A fitted model's guesses for materials that may not exist (not simulated directly):

Ho2CrO2S4 [P-1] / ML-r2SCAN+rVV10 / enthalpy of formation -2.22 eV per atom
amorphous Si<sub>14.3</sub>La<sub>12.3</sub>Ta<sub>7.5</sub>O<sub>65.9</sub> / ML-HSE06 (remark: a learned potential made the glass) / predicted band gap including tail states 5.40 eV
fcc Mg, dilute Hf solute / ML-r2SCAN / solution energy relative to the elemental solute 0.83 eV
Rb2AsS2 [C2/m] / ML-r2SCAN / enthalpy of formation -1.01 eV per atom
LaMg3Zn2 [Pnnm] / ML-r2SCAN / modulus of rigidity (G) 27.8 GPa
β-Ta<sub>2</sub>N(10-10)/tetragonal K<sub>2</sub>HgO<sub>2</sub>(001), lattice match 2 / ML-r2SCAN+rVV10 with HSE06 band edges (remark: this method failed a lab check) / electron Schottky barrier 0.74 eV
AgCu2MgO2(SeO4)2 [P1] / ML-r2SCAN / enthalpy of formation -0.92 eV per atom
Ti5Sn3 on BeTe(001) / ML-r2SCAN with HSE06 band edges (remark: this method failed a lab check) / electron Schottky barrier 1.61 eV